Machine-learning estimates, not calculations

| Compound | Method | Remark | Work of separation [J/m2] |
|---|---|---|---|
| I4/mcm Ta5Ge3(110)/I-42d CaGeN2(110) interface | ML-r²SCAN+rVV10 | this method failed a lab check: work of separation | 3.26 |
| Cmcm DyCl3(010) on P-3m1 BaMg2Sb2(10-11) | ML-r²SCAN+rVV10 | - | 0.35 |